These calculated values have been blurred a little, so none is exact.

Density functional theory with approximate DFT-HSE06 puts the metastable (3-/2-) charge transition level below the CBM for a complex of a carbon-on-oxygen substitution and a carbon-on-oxygen substitution in monoclinic HfO$_{2}$ (remark: a level of C_O–C_O may be missing) at -0.14 eV.
If you need the metastable (2-/-) charge transition level below the CBM for F on O's site next to Sr on Hf's site in HfO2 (Pca21), approximate DFT-HSE06 gives 0.3 eV.
If approximate DFT-HSE06 is used for Mg on Hf's site next to Sr on Hf's site in HfZrO4 (Pc, an ordered alloy), the resulting metastable (-/0) charge transition level below the CBM is about 4.3 eV.
According to approximate DFT-HSE06, the metastable (2-/-) charge transition level below the CBM for a complex of a vacant indium site and zinc on the gallium site in monoclinic InGaZnO$_{4}$ (P2/m, an ordered alloy) (remark: the host may rearrange around Zn_Ga–v_In(-1); Zn_Ga–v_In can rearrange into a lower defect) equals 0.7 eV.
Question: For a complex of a silicon-on-zirconium substitution and a nitrogen-on-oxygen substitution in monoclinic ZrO$_{2}$ (remark: the host may rearrange around N_O–Si_Zr(+7); N_O–Si_Zr(+7) may not be converged), what is the metastable (6+/7+) charge transition level below the CBM in approximate DFT-HSE06? Answer: 4.5 eV.
Result for a vacancy of Hf next to interstitial H in HfSiO4 (I41/amd), approximate DFT-HSE06 level, metastable (2-/-) charge transition level below the CBM: 5.05 eV.
Evaluating the metastable (2-/-) charge transition level below the CBM for a complex of a lithium-on-beryllium substitution and a boron-on-beryllium substitution in bromellite (BeO) with approximate DFT-HSE06 gives about 2.66 eV.
The approximate DFT-HSE06 data give the metastable (-/0) charge transition level below the CBM for interstitial H in cubic Y2O3 (Ia-3) as about 3.5 eV.
